ML-r2SCAN predicts that the (112) surface of Ru2GeSn in I4/mmm has a specific surface energy of 1.10 J/m2.
ML-r2SCAN predicts that the (331) surface of Fr3CrH6 in Fm-3m has an ionization potential of 3.07 eV.
ML-HSE06 + SOC gives AlP/In0.375Al0.125Ga0.5As0.9375Sb0.0625 on AlAs0.5625P0.4375(001) (remark: this method failed a lab check) a conduction band offset ΔE_c (positive if lower in AlP) of 0.19 eV.
ML-r2SCAN with HSE06 band edges predicts that GdB2 deposited on BP(001) (remark: this method failed a lab check; 4f levels left out) has an n-type barrier height of 1.09 eV.
ML-r2SCAN+rVV10 predicts that monolayer SnSe on Rh(111) has an unrelaxed separation energy per unit area of 2.00 J/m2.
ML-r2SCAN+rVV10 with HSE06 band edges predicts that the Pb(111)/rock salt-type KBr(110) interface has an n-type barrier height of 2.38 eV.
ML-r2SCAN predicts that GaB31As32 in P-43m has an enthalpy of formation of -0.10 eV/atom.
ML-HSE06 gives Rb2HgSBr6 in I4/mmm, no. 139 an estimated electronic band gap of 1.70 eV.
ML-r2SCAN+rVV10 predicts that CsLa3Te4 in P63/mmc has a K_0 of 38.4 GPa.
ML-r2SCAN+rVV10 with HSE06 band edges gives AuIn2(111)/ML SnO (remark: this method failed a lab check) an n-type barrier height of 1.69 eV.
ML-RPBE gives the Sc9Te16Pd9(331) surface in Fm-3m, no. 225 an energy of adsorption of CH3 (GGA-RPBE) of 0.65 eV.
ML-r2SCAN+rVV10 with HSE06 band edges gives monolayer Bi2Se3 on IrO2(110) (remark: this method failed a lab check) an n-type barrier height of -0.23 eV.
ML-r2SCAN predicts that amorphous SiO2/HfO2 with an oxide layer of 50% Dy and 50% Zr (remark: a learned potential made the glass; this method failed a lab check; the HfO2 is largely crystalline) has a threshold voltage shift of -0.233 V.
ML-r2SCAN gives HfTi3N4 in Pm-3m, no. 221 a K_0 of 288 GPa.
ML-PBEsol predicts that Ag6Cd3As4Se9S3 in R3, no. 146 has an estimated electronic band gap of 0.69 eV.
ML-r2SCAN+rVV10 gives a-La-Zr-O (cation ratio La:Zr = 84:16) (remark: a learned potential made the glass) a dens. of 6.12 g/cm³.